Compound & Functional & W$_{ad}$ (unrelaxed) [J/m2] \\
\hline
Mg(0001)–monolayer PbI$_2$ interface & ML-r2SCAN+rVV10 & 0.19 \\
W(110)–monolayer α-In$_2$Se$_3$ (octahedral In down) interface & ML-r2SCAN+rVV10 & 5.17 \\